Compound & Method & Remark & ΔE_f [eV per atom] \\
\hline
amorphous In0.69Si0.16Sr0.15O1.5 & ML-r2SCAN+rVV10 & a learned potential made the glass & -2.20 \\
amorphous Si0.44Lu0.32Hf0.24O1.84 & ML-r2SCAN+rVV10 & a learned potential made the glass & -3.39 \\
W0.61Co0.39 glass & ML-r²SCAN & a learned potential made the glass & 0.33 \\
amorphous Al41Lu28Sc17Mo14 oxide & ML-r2SCAN+rVV10 & a learned potential made the glass & -3.31 \\
amorphous Te0.6Sn0.35Si0.05 & ML-r2SCAN+rVV10 & a learned potential made the glass & -0.07 \\
amorphous Hf0.55Si0.27Ti0.18Ox & ML-r2SCAN+rVV10 & a learned potential made the glass & -3.43 \\
amorphous Si0.56Al0.38Cu0.06 & ML-r²SCAN & a learned potential made the glass & 0.12 \\
amorphous Hf0.34Zr0.33Ta0.27La0.06O2.1 & ML-r2SCAN+rVV10 & a learned potential made the glass & -3.52 \\